Al3CoPt4Te2 [P4/mmm]; ML-r2SCAN meta-GGA; elastic stiffness constant C11 186 GPa